# Approximate values from a learned model for materials that may not exist (not first-principles results)

formula	symmetry	functional	result
tetragonal GaPrLi2S4	I-42m	ML-DFT-r2SCAN	electronic permittivity by r2SCAN 5.62
hexagonal GaMnY3Te7	P6_3	ML-DFT-HSE06	electronic permittivity 9.5